formula & theory & remark & work of separation [J/m²] \\
\hline
hexagonal ZnO (0001)A grown on rhombohedral RbYS$_{2}$ (11-20) & ML-r2SCAN+rVV10 & this method failed a lab check & 1.45 \\
fcc Pt (111) grown on hexagonal AuSn (0001) & ML-r2SCAN+rVV10 & this method failed a lab check & 2.91 \\
hexagonal La (0001) grown on cubic SrS (100) & ML-r2SCAN+rVV10 & this method failed a lab check & 0.77 \\
hexagonal LaCu$_{2}$ (0001) grown on cubic V$_{3}$Sn (100) & ML-r2SCAN+rVV10 & this method failed a lab check & 3.16 \\
tetragonal FePt (001) grown on cubic NdSe (100) & ML-r2SCAN+rVV10 & this method failed a lab check & 2.37 \\
monoclinic ZrTe$_{3}$ (001) grown on cubic YMg (110) & ML-r2SCAN+rVV10 & this method failed a lab check & 1.79 \\
Cmcm Y3Ge4(001) on Pna21 ZnGeN2(010) & ML-r2SCAN+rVV10 & this method failed a lab check & 2.10 \\
fcc Au (111) grown on fcc Au (111), coincidence cell 2 & ML-r2SCAN+rVV10 & this method failed a lab check & 2.35 \\
hexagonal Ti (0001) grown on tetragonal NbPd$_{3}$ (001), coincidence cell 3 & ML-r2SCAN+rVV10 & this method failed a lab check & 5.08 \\
cubic ZnS (100) grown on chalcopyrite MgGeAs$_{2}$ (001) & ML-r2SCAN+rVV10 & this method failed a lab check & 2.00 \\
hexagonal BeO (10-10) grown on trigonal La$_{2}$O$_{3}$ (0001) & ML-r2SCAN+rVV10 & this method failed a lab check & 1.29 \\
hexagonal Ta$_{5}$N$_{6}$ (0001) grown on rhombohedral KNdS$_{2}$ (10-14) & ML-r2SCAN+rVV10 & this method failed a lab check & 1.37 \\
trigonal Se (10-10) grown on tetragonal CuInSe$_{2}$ (103) & ML-r2SCAN+rVV10 & this method failed a lab check & 0.33 \\
WC-type ZrTe (10-11) grown on cubic BeSe (110) & ML-r2SCAN+rVV10 & this method failed a lab check & 1.07 \\
P4mm PbTiO3(100) on Fm-3m MgO(100) & ML-r2SCAN+rVV10 & this method failed a lab check & 2.02 \\
P4/mmm CuAu(001) on R-3c Ga2O3(01-12) & ML-r2SCAN+rVV10 & this method failed a lab check & 1.85 \\
AlB2-type YSi$_{2}$ (10-10) grown on fcc Cu (111) & ML-r2SCAN+rVV10 & this method failed a lab check & 2.71 \\
monoclinic Lu$_{2}$SiO$_{5}$ (20-1) grown on tetragonal LaOF (101) & ML-r2SCAN+rVV10 & this method failed a lab check & 1.42 \\
P63/mmc Mg(0001) on Pm-3m SrTiO3(100), fit 2 & ML-r2SCAN+rVV10 & this method failed a lab check & 1.40 \\
body-centered tetragonal In (101) grown on Ba$_{2}$PtS$_{3}$ (101) [Immm] & ML-r2SCAN+rVV10 & this method failed a lab check & 0.70 \\
cubic ScAuSn (110) grown on orthorhombic Sr$_{2}$PdO$_{3}$ (101) & ML-r2SCAN+rVV10 & this method failed a lab check & 1.53 \\
P21/c SrNb2O6(010) on F-43m AlAs(110) & ML-r2SCAN+rVV10 & this method failed a lab check & 0.87 \\
tetragonal Nb$_{4}$N$_{5}$ (001) grown on cubic CaTe (100) & ML-r2SCAN+rVV10 & this method failed a lab check & 0.69 \\
C2/m NbSb2(10-1) on I-42d CuGaSe2(110) & ML-r2SCAN+rVV10 & this method failed a lab check & 0.44 \\
cubic BaO (100) grown on cubic ScAuSn (110) & ML-r2SCAN+rVV10 & this method failed a lab check & 1.14 \\
zinc-blende AlSb (110) grown on cubic C (100) & ML-r2SCAN+rVV10 & this method failed a lab check & 2.64 \\
R-3m Ba3As2O8(0001) on R3m InSe(0001) & ML-r2SCAN+rVV10 & this method failed a lab check & 0.26 \\
tetragonal SrTiN$_{2}$ (001) grown on rhombohedral Cs$_{2}$O (10-14), coincidence cell 3 & ML-r2SCAN+rVV10 & this method failed a lab check & 0.69 \\
trigonal ZrTe$_{2}$ (0001) grown on fcc Ag (111) & ML-r2SCAN+rVV10 & this method failed a lab check & 0.91 \\
tetragonal Sr$_{2}$Nb$_{5}$O$_{9}$ (001) grown on monoclinic Cu$_{2}$GeSe$_{3}$ (010) & ML-r2SCAN+rVV10 & this method failed a lab check & 1.24 \\
L12 VRh$_{3}$ (100) grown on rhombohedral KErTe$_{2}$ (10-14) & ML-r2SCAN+rVV10 & this method failed a lab check & 1.86 \\
P63mc ZnO(10-10) on C2/c Bi2Se3O10(100) & ML-r2SCAN+rVV10 & this method failed a lab check & 0.78 \\